Approximate values from a learned model

Formula	Space group	System	Functional	Remark	Result
Zr<sub>6</sub>CuN<sub>4</sub>	R-3m, rhombohedral	neutral V<sub>N</sub> center, N-rich	ML-r2SCAN	-	formation energy E<sub>f</sub> 3.76 eV
amorphous Al71P22N7 oxide	-	-	ML-r2SCAN+rVV10	a learned potential made the glass	formation energy -2.93 eV atom⁻¹
a-SiO<sub>2</sub>/(Ba,W)O<sub>x</sub>/a-HfO<sub>2</sub> (interlayer with Ba:W = 50:50 and 10.9×10¹⁴ cations cm⁻²)	-	-	ML-r2SCAN	a learned potential made the glass; this method failed a lab check; the HfO2 is largely crystalline	ΔVt -0.815 V
N<sub>21</sub>F<sub>16</sub>S	P-1, triclinic	-	ML-r2SCAN+rVV10	-	effective hole mass 17.4 m₀
ScTaNbN4	Amm2	neutral N vacancy, N-rich	ML-r2SCAN	-	formation energy E<sub>f</sub> 2.59 eV
interface of Al<sub>0.125</sub>In<sub>0.875</sub>P with Ga<sub>0.6875</sub>In<sub>0.3125</sub>As grown on InP(001)	-	-	ML-HSE06 + SOC	this method failed a lab check	barrier height for holes going from the first layer to the second layer -0.54 eV
Ba3Lu on amorphous SiO2	-	-	ML-r2SCAN	a learned potential made the glass	ideal work of separation with unrelaxed surfaces 3.16 J m-2
hexagonal CdS(11-20) covered by BaCu<sub>2</sub>O<sub>2</sub>(001)	-	-	ML-r2SCAN+rVV10	this method failed a lab check	ideal work of separation (W<sub>sep</sub>) 0.98 J m-2
NbSeCl<sub>3</sub>	P2/c, monoclinic	-	ML-r2SCAN and r2SCAN+rVV10	-	electronic dielectric constant 4.74
MgRh/CdSe(10-10)	-	-	ML-r2SCAN	-	interfacial energy γ 0.01 J m-2
W<sub>12</sub>CuY<sub>11</sub>O<sub>48</sub>	C2, monoclinic	-	ML-HSE06	-	predicted energy gap 1.57 eV
ordered Mg<sub>0.5</sub>Zn<sub>0.5</sub>Se<sub>0.5</sub>S<sub>0.5</sub>	P3m1, trigonal	Ga<sub>Mg</sub> center	ML-r2SCAN with HSE06 band edges	further charges may be stable	(+1/0) defect level above the top of the valence band 2.88 eV
Hf3GeO8	P-43m	Ta on Hf's site	ML-r2SCAN with HSE06 band edges	further charges may be stable	(+1/0) defect level above the top of the valence band 4.25 eV
Ta<sub>4</sub>Zr<sub>3</sub>Sc<sub>4</sub>N<sub>8</sub>	C2/m, monoclinic	-	ML-r2SCAN	-	formation energy per atom -1.61 eV atom⁻¹
amorphous Ge-Y-Sb-Sn (44 at.% Y, 5 at.% Sb and 3 at.% Sn, balance Ge)	-	-	ML-r2SCAN with HSE06's shift	a learned potential made the glass; this method failed a lab check	predicted Tauc-plot optical bandgap 1.84 eV
amorphous Bi-P-Ag-As (19 at.% P, 17 at.% Ag and 16 at.% As, balance Bi)	-	-	ML-r2SCAN with HSE06's shift	a learned potential made the glass; this method failed a lab check	predicted Tauc-plot optical bandgap 0.61 eV
Sn<sub>3</sub>Zr<sub>4</sub>Au<sub>4</sub>	Immm, orthorhombic	-	ML-r2SCAN	-	formation energy per atom -0.51 eV atom⁻¹
Ga<sub>6</sub>Be<sub>6</sub>Ca<sub>3</sub>Sr<sub>6</sub>P<sub>16</sub>	P-1, triclinic	-	ML-r2SCAN+rVV10	-	conduction-band effective mass 0.54 m₀
NiAu2ScO6	C2/c	-	ML-r2SCAN+U	-	formation energy per atom -1.26 eV atom⁻¹
VPd<sub>3</sub>/GaN(0001)	-	-	ML-r2SCAN with HSE06 band edges	this method failed a lab check	electron barrier height 1.08 eV
amorphous SiMgScON (21 at.% Si, 19.7 at.% Mg, 3.1 at.% Sc, 36.6 at.% O and 19.7 at.% N)	-	-	ML-HSE06	a learned potential made the glass	predicted electronic band gap taking tail states into account 4.15 eV
Tl4SeS	C2/m	(010) surface	ML-r2SCAN+rVV10	-	WF 3.74 eV
Zn<sub>15</sub>GeSe<sub>16</sub>	I-43m, cubic	Na<sub>i</sub> center	an ML model of the study of a defect (r2SCAN, against HSE06's band edges, with one trapped carrier's self-interaction removed)	further charges may be stable	ΔE<sub>f</sub> of the defect at midgap under optimal growth conditions for its formation 1.20 eV
amorphous W-Ti (36 at.% Ti, balance W, density 3.013 g/cm³)	-	-	ML-r2SCAN+rVV10	a learned potential made the glass	E-modulus 266 GPa